CaEu2AsBr3 in P4/mmm | ML-r2SCAN+rVV10 | ΔEf: -2.03 eV per atom